This document contains no calculations or measurements, only machine-learned estimates of what each named method would give. Some random noise has been added.

Modelling a pair made of an Y-for-Ge substitution and a Zr-for-Si substitution in zinc-blende Si0.5Ge0.5 (an ordered alloy) with ML-DFT-HSE06, one finds that the complex binding energy for neutral defects (energy cost of separating the pair) is 2.3 eV.
The ML-DFT-HSE06 functional places the total association energy (energy released when the vacancy and all dopants come together, all species neutral) for a monovacancy with two N and one Sb substituted in its first shell in Ge at 4.7 eV.
We consider a Pt_Ge-Br_Si pair in zinc blende SiGe (F-43m, alloy with ordered site occupancy), for which the ML-DFT-HSE06 binding energy (positive if they attract) (between neutral defects) is 1.6 eV.
Based on ML-DFT-HSE06, the binding energy of the complex for neutral defects (positive if bound) for a nearest-neighbor Ta_Ge–W_i pair in zinc-blende SiGe (atomically ordered alloy) is estimated at 1.12 eV.
